Surrogate-model predictions

| formula | theory | remark | ideal work of separation [J m⁻²] |
|---|---|---|---|
| YB6(110) on top of TiSi(001) | estimated r2SCAN+rVV10 | - | 2.43 |
| In(101) on Pd-ended PdCoO2(0001) (delafossite structure) | estimated r2SCAN+rVV10 | this method has passed no lab check, and failed one on pairs that react | 3.59 |
| TaNi2(110) on top of PtSe2(0001) | estimated r2SCAN+rVV10 | - | 1.77 |
| PtSn2(110) on top of cubic La(111) | estimated r2SCAN+rVV10 | - | 2.4 |
| BaAg5(10-10) on top of CuAu(001) | estimated r2SCAN+rVV10 | - | 2.55 |
| ThRh3(110) on top of V3Sb(110) | estimated r2SCAN+rVV10 | - | 6.21 |
| Fe3O4(100) on top of cubic C(100) | estimated r2SCAN+rVV10 | this method failed a lab check: work of separation | 4.41 |
| FeSn(10-10) on top of SnSe(100) (Pnma) | estimated r2SCAN+rVV10 | this method failed a lab check: work of separation | 0.8 |
| Pt(100) on top of Na2PtO2(001) | estimated r2SCAN+rVV10 | this method failed a lab check: work of separation | 1.06 |
| Ti2GaN(0001) on top of Gd2BiO2(103) | estimated r2SCAN+rVV10 | - | 3.18 |
| TiRe(100) on top of AlGaN2(010) [wurtzite (10-10)] | estimated r2SCAN+rVV10 | this method failed a lab check: work of separation | 3.08 |
| MoC(10-10) on top of AgBr(100) | estimated r2SCAN+rVV10 | this method failed a lab check: work of separation | 1.15 |